RbFeAs2O7 has an ML-estimated volume per atom of approximately 14.60 Å³.
ML-estimated band gap of Cs0.9Na0.1CdCO3F is 5.71 electron-volts at RT.
In the case of OSe, the room-temperature ML-estimated T_m is 444 kelvins.
In the case of KSnPSe4 (P21/c), the room-temperature ML-estimated energy gap is 2.1 electron volts.
The ML-estimated band gap of Tm4CdPb2S9 has a value of 1.31 electron-volts.
The ML-estimated fundamental gap of Ru0.9Ge0.1S1.96 takes the value 0.8 electron volts.
If I recall correctly, LiCuAsO4 has an ML-estimated highest phonon frequency ω_max of 890 cm⁻¹.
Exercise 4. Use the fact that the ML-estimated stiffness coefficient C12 of Si2Fe4Ni3O11 is 110 GPa.
Regarding Sn2Sb2Te4Se, its ML-estimated bandgap is 0.44 eV.
The ML-estimated energy gap of Mn4CdSe5 is usually quoted as 2.34 electronvolts.
The ML-estimated bulk modulus of Gd0.6Dy0.4ScS3 [Pnma] has a value of 86 gigapascals.
The ML-estimated thermal conductivity of Se2Mo3O11 equals 0.0337 W/(cm K).
Here we consider CeAgCdAs2 (P-3m1), which has an ML-estimated thermal conductivity of 0.0291 W/(cm K).
Does anyone have the ML-estimated melting temperature T_m of Na2MgGeS4 handy?
It's 1186 kelvins.
Working with LiY2Cu3S5? Remember its ML-estimated average volume per atom is 18.29 Å³ per atom.
For the model, CuMn1.01Ni0.99S4 gets an ML-estimated heat of formation of -0.63 eV/atom.